Machine-learned estimates follow: all values approximate what the named method would give, and none is a calculation or measurement. Some random noise has been added.

Density functional theory with surrogate HSE puts the E_bind for neutral pair from neutral constituents (positive = bound) for a complex of interstitial N and interstitial Li in beta-Ga2O3 at 3.2 eV.
The table lists the surrogate HSE binding energy (positive if they attract) (between neutral defects) for an O–Pt defect pair (O_i–Pt_i) in zinc blende gallium phosphide (F-43m, cubic) as 1.9 eV.
Note on the Nb_Si–Al_i center in alpha-quartz silicon(IV) oxide (P3221, No. 154): E_bind for neutral defects (isolated defects minus complex) with surrogate HSE is about 1.7 eV.
Surrogate HSE predicts the neutral-state binding energy for the first-neighbour pair formed by vanadium at a site normally held by Mo and an extra Li atom on the monolayer in ML MoS₂ to be about 2.0 eV.
The short answer is that the surrogate HSE association energy (energy released on pairing) for neutral pair from neutral constituents for the vanadium interstitial next to Li incorporated on the La sublattice in hexagonal La2O3 is 5.96 eV.
